At the ML-r2SCAN with spin–orbit coupling level, Sr3In2As4 [P6mm, #183] shows a spin splitting of the conduction band of 0.0 meV. At the ML-r2SCAN with spin–orbit coupling level, P2Mo2O7(TeO3)2 [P-1, #2] shows a spin splitting of the conduction band of 0.0 meV. At the ML-r2SCAN with spin–orbit coupling level, Cs4In3AlSi2P8 [I222, #23] shows a spin splitting of the conduction band of 0.1 meV. At the ML-r2SCAN with spin–orbit coupling level, PSeS3 [P21/c, #14] shows a spin splitting of the conduction band of 0.0 meV. At the ML-r2SCAN with spin–orbit coupling level, C31H41ClNiN5S [P1, #1] shows a spin splitting of the conduction band of 0.1 meV. According to ML-r2SCAN with spin–orbit coupling, PdSnS3 [C2/m, #12] has a spin splitting of the conduction band of 0.0 meV. At the ML-r2SCAN with spin–orbit coupling level, RbH2Cl3 [C2/c] shows a spin splitting of the conduction band of 0.0 meV. According to ML-r2SCAN with spin–orbit coupling, IrSeBr [P21/m] has a spin splitting of the conduction band of 0.0 meV.